Crystal, Symmetry, Functional, Work function [eV]
(010) Fe₃N₂ surface, Pmn2₁, ML-r2SCAN meta-GGA, 4.36